According to ML-HSE06, Zn$_3$Ge$_{11}$ in Cm, #8 has an estimated band gap E$_g$ of 0.3 eV. According to ML-HSE06, Na$_3$SbSe$_3$ in P2$_1$3, #198 has an estimated band gap E$_g$ of 2.8 eV. At the ML-HSE06 level, Ba3SrCa14Al3Fe9O36 in Pnnm shows an estimated band gap E$_g$ of 3.2 eV. According to ML-HSE06, BiSnGeO$_6$ in P$\bar{3}$1c, #163 has an estimated band gap E$_g$ of 0.0 eV. At the ML-GW (G0W0 from HSE06) level, Ba$_3$Ag$_2$Te$_4$ in C2/m, #12 shows an estimated band gap E$_g$ of 2.4 eV. According to ML-HSE06, Rb2RuSe3O12 in R-3m has an estimated band gap E$_g$ of 2.4 eV. According to ML-HSE06, YCoSb$_2$Ru$_2$O$_{12}$ in R3m, #160 has an estimated band gap E$_g$ of 1.5 eV. According to ML-HSE06, Ca2ZnPAs in P21/m has an estimated band gap E$_g$ of 1.3 eV. At the ML-HSE06 level, SiGe$_2$O$_6$ in R$\bar{3}$, #148 shows an estimated band gap E$_g$ of 6.0 eV. At the ML-HSE06 level, Li2Hg3Ge2Te4Se4 in I-42m shows an estimated band gap E$_g$ of 1.2 eV. At the ML-HSE06 level, CaBa$_2$S$_3$ in Immm, #71 shows an estimated band gap E$_g$ of 3.0 eV. According to ML-HSE06, TaTi$_2$Nb$_2$Al$_4$ in P1, #1 has an estimated band gap E$_g$ of 0.0 eV. At the ML-HSE06 level, BaB$_6$O$_4$N$_4$ in C2/c, #15 shows an estimated band gap E$_g$ of 5.8 eV. At the ML-HSE06 level, CeK2LaS4 in P2/m shows an estimated band gap E$_g$ of 3.0 eV. At the ML-HSEsol level, Zn$_4$GeSe$_5$ in P3m1, #156 shows an estimated band gap E$_g$ of 1.7 eV. According to ML-HSE06, Ba8Ti6O19(O2) in P1 has an estimated band gap E$_g$ of 3.8 eV.